Surrogate-model predictions

monoclinic hafnium dioxide (space group P2₁/c), defect pair of a vacancy on the Hf sublattice and a Mn-on-Hf substitution by ML-predicted HSE06 (remark: shallow levels aren't counted) -> transition level above valence band (-6/-7) 5.67 eV
zinc(II) oxide, defect pair of Fe at an interstitial site and an In-on-Zn substitution by ML-HSE06 -> binding energy (positive if they attract) (Fermi level at the conduction band's bottom) -0.02 eV
zinc-blende Si₀.₅Ge₀.₅, defect pair of O at an interstitial site and a Zn-on-Ge substitution, an ordered alloy by estimated HSE06 -> binding energy (positive if they attract) (Fermi level at the conduction band's bottom) 0.07 eV
beta-gallia (space group C2/m), defect pair of a Ni-on-Ga substitution and a Ge-on-Ga substitution by ML-predicted HSE06 (remark: shallow levels aren't counted) -> transition level above valence band (+1/0) 1.12 eV
zinc-blende ZnS (space group F4̄3m), defect pair of a vacancy on the S sublattice and a La-on-Zn substitution by ML-estimated HSE06 (remark: shallow levels aren't counted) -> transition level above valence band (+3/+1) 1.01 eV
silicon, defect pair of a substitutional P impurity and a substitutional Ag impurity by ML-predicted HSE06 -> binding energy (positive if they attract) (between neutral defects) 1.51 eV
ZnSe (space group F-43m), Br migration by the interstitial mechanism, zinc-blende, charge -1 by surrogate r2SCAN -> migration barrier 0.89 eV
magnesia, Naᵢ migration, 1+ charge state by ML-HSE06 -> migration barrier 1.15 eV
anatase titania, defect pair of a vacancy on the Ti sublattice and a Sb-on-Ti substitution by ML-HSE06 -> binding energy (positive if they attract) (Sb_Ti(+1) + v_Ti(-4) → Sb_Ti–v_Ti(-3)) 0.57 eV
boron nitride (space group F4̄3m), defect pair of an Y-on-B substitution and a Cl-on-N substitution by estimated HSE06 -> binding energy (positive if they attract) (between neutral defects) 1.1 eV
bulk 2H-tungsten diselenide (space group P6₃/mmc), Pᵢ migration, neutral charge state by ML-estimated r2SCAN -> migration barrier 1 eV
IGZO (space group P2/m), defect pair of O on the In site and a Hf-on-Zn substitution, an ordered alloy by ML-estimated HSE06 -> binding energy (positive if they attract) (Fermi level at mid-gap) 0.15 eV